In place of calculations or measurements, all entries below give a machine-learned model's estimate of what the named method would yield. Some random noise has been added.

The value we adopt for the ML-estimated HSE06 defect-defect binding energy of a complex of the Si vacancy and the Sn_Si substitutional defect at nearest-neighbour separation in 3C-SiC (remark: all defects neutral) is -0.05 eV.
Evaluating the binding energy (neutral pair relative to its separate neutral parts, positive if bound) for a pair of adjacent defects in GaSb comprising an interstitial H atom and one Bi atom in place of a host Sb atom with ML-estimated HSE06 gives about 0.23 eV.
Here the pair dissociation energy (energy needed to split the neutral pair into isolated neutral defects) for cuprite Cu2O containing Sn on the Cu sublattice and one S atom in place of a host O atom as nearest neighbours is given by ML-estimated HSE06 as about -0.8 eV.
Based on ML-estimated HSE06, the neutral-state binding energy for Cl at a site normally held by O adjacent to an extra Ru atom between lattice sites in Al2O3 (C2/m) is estimated at -0.1 eV.
